Estimates, from a fitted model

# ML-estimated enthalpy of formation [eV atom⁻¹]; ML-estimated shear modulus μ [gigapascals]; ML-estimated Debye temperature θ_D [K]
SrAsO4: -2.29, 34.0, 375
AgCu₂O₂: -0.54, 19.2, 230
In₂Ni₃ (#166): -0.21, 53, 303
AuPt: 0.03, 51, 209
PbI4 (Pbca): -0.32, 5.8, 96.9
Fe₁.₄Ge₁.₆O₄: -1.72, 45.9, 427
TlFeO2: -1.31, 24.6, 245
Ba3IrO6: -2.27, 32.5, 264
CaCeO₃: -3.56, 60, 452
Cd₃Sc₂: -0.35, 36.5, 275
BrCuH₅Li₅N₃O₂: -0.98, 16.9, 380
Sr2ZnAs2: -1.05, 29.1, 272
Mn2Pd: -0.28, 57, 338
Ca₂N₂O₁₁Te₂: -1.49, 28.5, 357
Cr3F8: -2.91, 35.2, 418
Er2Zr2S7: -2.04, 40.1, 311
Mo₁.₃₁Au₀.₆₉: 0.07, 88, 329
Ge₃Pt₂: -0.38, 44.5, 251
Ga3Se4 (C2/m): -0.84, 20.8, 233
Ni₁.₉Rh₀.₁P: -0.54, 57, 391
FeI3F12O6 (R-3c): -1.37, 12.5, 220
Sn₃Zr: -0.45, 38.8, 262
Cd₃I₂Te₂ (#74): -0.58, 9.8, 126
ClHgNa₆O₁₃S₆: -1.62, 14.3, 295